These calculated values have been blurred a little, so none is exact.

The Schottky barrier Φn for VIr on CdTe(001) (remark: this method failed its lab check), according to approximate r²SCAN with HSE06 band edges, is 0.3 eV.
The table lists the approximate PBE0 (-1/-2) level relative to the valence band maximum for a substitutional C impurity at the O site in α-Al2O3 as about 5.4 eV.
We consider tellurium replacing germanium or silicon at the interface of Si0.5Ge0.5 grown on (001)-oriented germanium (1.55×10¹⁴ per cm²) (remark: the alloy is an ordered stand-in), for which the approximate r²SCAN solute energy relative to the main interface site (substituted for Ge, second atomic layer on the Si0.5Ge0.5 side) is about 0.07 eV.
As for a pair made of a substitutional Ga impurity at the Zr site and a substitutional N impurity at the O site in monoclinic ZrO2 (P21/c, no. 14) (remark: Ga_Zr–N_O(+6) may not be converged), the (+6/+4) level's depth below the conduction band minimum with approximate HSE06 comes out at 4.6 eV.
At the approximate r²SCAN level, the energy of the highest saddle point for an impurity jump for W migration by the vacancy mechanism in TiN (Fm-3m, rock-salt, on Ti's site, paired with a vacancy of Ti) is about 4.1 eV.
